Compound & Symmetry & System & Theory & Remark & Result \\
\hline
Cu3 Hf6 La2 Rh6 & #134 & - & ML-r2SCAN & - & rigidity modulus 42.2 GPa \\
Cr4 O10 S1 Se3 Zr4 & #186 & - & ML-HSE06 & - & predicted E_gap 1.92 eV \\
Mo(110) coating on LaPO4(010) & - & - & ML-r2SCAN+rVV10 & this method failed a lab check & separation work 0.89 J/m2 \\
P42/mnm GeO2(100) on I41/a BaWO4(001) & - & - & ML-r2SCAN+rVV10 with HSE06 band edges & - & E_v(film) - E_v(substrate) -0.34 eV \\
V5Si3 deposited on ZnO(10-10) & - & - & ML-r2SCAN with HSE06 band edges & this method failed a lab check & n-type Schottky barrier height -0.11 eV \\
Au3 Ni1 Pt7 Rh4 Y1 & #164 & - & ML-r2SCAN & - & predicted E_gap 0.00 eV \\
Ag2 Cu1 Mg1(001) surface & #51 & - & ML-RPBE & - & ΔE_H (RPBE) 0.15 eV \\
Lu1 Ni1 Sb1 & #216 & native Ni interstitial & ML-r2SCAN with HSE06 band edges & further charges may be stable & (−/0) defect level above the top of the valence band 0.23 eV \\
junction between CaSnO3 and CaHfO3, strained to SrHf0.5Ge0.5O3 (001) & - & - & an ML model of a dielectric-dependent hybrid with spin–orbit coupling & this method failed a lab check & E_c(second layer) - E_c(first layer) 2.16 eV \\
Ba4 Cu11 Rh12 Tb8 & #10 & - & ML-r2SCAN & 4f levels left out & predicted E_gap 0.00 eV \\
Pb(111) coating on corundum-structured In2O3(0001) & - & - & ML-r2SCAN+rVV10 with HSE06 band edges & - & n-type Schottky barrier height -0.31 eV \\
BaSr6Te4PbSe4 & P-1 & - & ML-HSE06 & - & predicted E_gap 2.76 eV \\
In2 Ni4 O25 S6 & #147 & - & ML-HSE06 & - & predicted E_gap 5.31 eV \\
In1 N5 Y4(001) surface & #10 & from the bulk band edges & ML-HSE06 & - & valence band maximum below the vacuum level 4.35 eV \\
In2 Ru2 Tm3(111) surface & #2 & - & ML-r2SCAN & - & γ_surf 1.21 J/m2 \\
Ag1 Na1 P3 Rb5 & #156 & - & ML-r2SCAN & - & rigidity modulus 8.0 GPa \\
MnAsSe4 & C2/m & - & ML-r2SCAN+rVV10 & - & rigidity modulus 20.4 GPa \\
Cu2 Li1 Nd1 O4(201) surface & #131 & from the bulk band edges & ML-HSE06 & 4f levels left out & valence band maximum below the vacuum level 5.64 eV \\
junction between KTaO3 and PbZrO3, strained to SrSnO3 (001) & - & - & an ML model of a dielectric-dependent hybrid with spin–orbit coupling & this method failed a lab check & E_v(first layer) - E_v(second layer) -0.87 eV \\
Fe1 O6 Pd2 Tc1 & #146 & - & ML-r2SCAN+U & without LO-TO splitting & highest phonon wavenumber at q = 0 (without LO–TO splitting) 671 cm⁻¹ \\
Ga1 Rh5 Y6 & #71 & - & ML-r2SCAN & - & predicted E_gap 0.00 eV \\
Cs2 N2 O2 Sc3 & #11 & - & ML-r2SCAN & - & plasma energy 1.96 eV \\
AlAs0.625Sb0.375/Al0.25Ga0.75As0.125Sb0.875 on GaAs(001) & - & - & ML-HSE06 with spin–orbit coupling & this method failed a lab check & E_v(first layer) - E_v(second layer) -0.84 eV \\
Ca3 Ga1 Na3 P4 & #186 & - & ML-HSEsol & - & static dielectric constant ε_0 14.1 \\